Machine-learning estimates, not calculations

CrB-type NiB(010)/perovskite KTaO3(110) | surrogate r2SCAN+rVV10 (remark: this method failed a lab check: work of separation) | work of separation: 0.82 J/m²
cubic YB6(111)/trigonal Co2AlSi2(01-11) | surrogate r2SCAN+rVV10 | work of separation: 2.13 J/m²
hcp Os(10-11)/B1 KI(100) | surrogate r2SCAN+rVV10 (remark: this method failed a lab check: work of separation) | work of separation: 0.79 J/m²
Imma BaAg2(011) on Cmcm Pd3S(110) | surrogate r2SCAN+rVV10 | work of separation: 2.31 J/m²
orthorhombic Pd2B(101)/orthorhombic LaGaO3(100) | surrogate r2SCAN+rVV10 (remark: this method failed a lab check: work of separation) | work of separation: 1.24 J/m²
tetragonal PdHg(101)/cubic Yb(100) | surrogate r2SCAN+rVV10 | work of separation: 2.35 J/m²
Fm-3m TiN(100) on P63/mmc Er(0001) | surrogate r2SCAN+rVV10 | work of separation: 2.54 J/m²
D022 NbGa3(001)/L10 MnPt(001) | surrogate r2SCAN+rVV10 | work of separation: 3.46 J/m²
NaCl-type ThSe(100)/cubic YB6(111) | surrogate r2SCAN+rVV10 | work of separation: 1.52 J/m²
hexagonal TaB2(10-12)/B1 NaI(100) | surrogate r2SCAN+rVV10 (remark: this method failed a lab check: work of separation) | work of separation: 0.72 J/m²
cubic LaMg2(100)/cubic RuAl(100) | surrogate r2SCAN+rVV10 | work of separation: 3.86 J/m²
Im-3m V(100) on P42/mnm SnO2(110) | surrogate r2SCAN+rVV10 (remark: this method failed a lab check: work of separation) | work of separation: 3.33 J/m²
Fd-3m LaNi2(100) on P63mc CdSe(11-20) | surrogate r2SCAN+rVV10 (remark: this method failed a lab check: work of separation) | work of separation: 2.11 J/m²
Al3Sc(111) bonded to YPO4(100) | surrogate r2SCAN+rVV10 (remark: this method failed a lab check: a work of adhesion's change between two substrates) | work of separation: 0.84 J/m²
cubic TaIr3(100)/cubic Ir3Ge7(100) | surrogate r2SCAN+rVV10 | work of separation: 4.28 J/m²
tetragonal Ni3P(110)/hexagonal Ru2B3(10-11) | surrogate r2SCAN+rVV10 | work of separation: 3.49 J/m²